Predictions of a model fitted to DFT for possibly hypothetical materials (not calculations)

Compound, Space group, Case, Functional, Remark, Result
FrRbCdBr2Cl2, P4/mmm, "(001) surface, from the bulk band edges", ML-r2SCAN+rVV10, -, VBM depth below vacuum 5.80 eV
Pd6InBi11, Cm, (001) surface, ML-r2SCAN, -, E_surf 0.40 J/m²
CoYGe2, Cmcm, (131) facet, ML-r2SCAN, -, WF 4.13 eV
Sr3AlN3, P63/m, "neutral Sr vacancy, Sr-rich", ML-r2SCAN, -, formation energy E_f 4.97 eV
Al2Ga2Si3O12, R-3m, -, ML-r2SCAN, -, formation energy per atom -2.78 eV/atom
Ga2Pd3W, P4/mmm, -, ML-r2SCAN, -, estimated VBM–CBM gap 0.00 eV
Sn3Ag6Fe2Mn, C2/m, -, ML-r2SCAN, -, formation energy per atom 0.11 eV/atom
a-SiO2/a-HfO2 interface with Ho–Be oxide interlayer (cation ratio 75:25), -, -, ML-r2SCAN, a learned potential made the glass; this method failed a lab check; the HfO2 is largely crystalline, threshold voltage shift ΔVth -0.279 V